{"formula": "In2HfO5(001) [Pnma] contacted by TiSi2(021) [Cmcm]", "xc": "ML-r2SCAN+rVV10 with HSE06 band edges", "remark": "this method failed a lab check", "Schottky barrier Φ_n [eV]": -0.1}
{"formula": "LiBr(100) [Fm-3m] contacted by Ta4AlC3(0001) [P63/mmc]", "xc": "ML-r2SCAN+rVV10 with HSE06 band edges", "remark": "this method failed a lab check", "Schottky barrier Φ_n [eV]": 2.0}
{"formula": "P-3m1 Ta2C(10-10) on Fddd InOF(100)", "xc": "ML-r2SCAN+rVV10 with HSE06 band edges", "remark": "this method failed a lab check", "Schottky barrier Φ_n [eV]": -0.5}
{"formula": "BaZnO2(0001) [P3121] contacted by Ti(0001) [P63/mmc]", "xc": "ML-r2SCAN+rVV10 with HSE06 band edges", "remark": "this method failed a lab check", "Schottky barrier Φ_n [eV]": 0.5}
{"formula": "LaTaO4(001) [P21/c] contacted by Ti5Se4(110) [I4/m]", "xc": "ML-r2SCAN+rVV10 with HSE06 band edges", "remark": "this method failed a lab check", "Schottky barrier Φ_n [eV]": 0.8}
{"formula": "Al2O3(100) [C2/m] contacted by TbHg(100) [Pm-3m]", "xc": "ML-r2SCAN+rVV10 with HSE06 band edges", "remark": "this method failed a lab check; 4f levels left out", "Schottky barrier Φ_n [eV]": 1.0}
{"formula": "GaO2H(100) [Pnma] contacted by IrO2(110) [P42/mnm]", "xc": "ML-r2SCAN+rVV10 with HSE06 band edges", "remark": "this method failed a lab check", "Schottky barrier Φ_n [eV]": 2.4}
{"formula": "MoSe2(0001) [P63/mmc] contacted by K(100) [Im-3m]", "xc": "ML-r2SCAN+rVV10 with HSE06 band edges", "remark": "this method failed a lab check", "Schottky barrier Φ_n [eV]": 0.4}
{"formula": "Fd-3m LaMg2(100) on P-4m2 AlInAs2(100) [zincblende (110)]", "xc": "ML-r2SCAN+rVV10 with HSE06 band edges", "remark": "this method failed a lab check", "Schottky barrier Φ_n [eV]": 0.5}
{"formula": "In2Si2O7(110) [C2/m] contacted by In(101) [I4/mmm]", "xc": "ML-r2SCAN+rVV10 with HSE06 band edges", "remark": "this method failed a lab check", "Schottky barrier Φ_n [eV]": 0.8}
{"formula": "InVO4(011) [Cmcm] contacted by RuAl(100) [Pm-3m]", "xc": "ML-r2SCAN+rVV10 with HSE06 band edges", "remark": "this method failed a lab check", "Schottky barrier Φ_n [eV]": 1.1}
{"formula": "GaPO4(10-10) [P3121] contacted by Y2BiO2(001) [I4/mmm]", "xc": "ML-r2SCAN+rVV10 with HSE06 band edges", "remark": "this method failed a lab check", "Schottky barrier Φ_n [eV]": 0.7}
{"formula": "ZnS(0001)A [P63mc] [4H polytype] contacted by PdSb2(100) [Pa-3]", "xc": "ML-r2SCAN+rVV10 with HSE06 band edges", "remark": "this method failed a lab check", "Schottky barrier Φ_n [eV]": 1.8}
{"formula": "GeAsSe(001) [Pnna] contacted by AcH2(110) [Fm-3m]", "xc": "ML-r2SCAN+rVV10 with HSE06 band edges", "remark": "this method failed a lab check", "Schottky barrier Φ_n [eV]": 0.9}
{"formula": "SnSe2(0001) [P-3m1] contacted by PtTe2(0001) [P-3m1]", "xc": "ML-r2SCAN+rVV10 with HSE06 band edges", "remark": "this method failed a lab check", "Schottky barrier Φ_n [eV]": 0.1}
{"formula": "HfZrO4(10-2) [P21] [ferroelectric hafnia (210)] contacted by AuSn(0001) [P63/mmc]", "xc": "ML-r2SCAN+rVV10 with HSE06 band edges", "remark": "this method failed a lab check", "Schottky barrier Φ_n [eV]": 2.0}